Surrogate-model predictions

When a hafnium divacancy in m-HfO2 is calculated with ML-predicted HSE06 hybrid DFT, the binding energy Eb (V_Hf⁰ + V_Hf⁰ ⇌ (V_Hf-V_Hf)⁰, positive = bound) is 1.13 eV.

When Pt on Si's site next to Zn on C's site in 4H-SiC (P63mc) is calculated with ML-HSE06 hybrid DFT (remark: shallow levels aren't counted), the E(-2/-1) - E_VBM is 1.88 eV.

When C on Si's site next to Zn on Si's site in α-quartz SiO2 (P3221) is calculated with surrogate HSE06 hybrid DFT (remark: shallow levels aren't counted), the E_CBM - E(-1/0) is 5.84 eV.